Formula & Space group & System & Theory & Remark & Formation energy at the VBM for charge state -1 [eV] \\
\hline
Al4Ga8As9P3 & Cmm2 & C on As's site, in the growth that favours it most & ML-r²SCAN+rVV10 with HSE06 band edges & further charges may be stable & 2.1 \\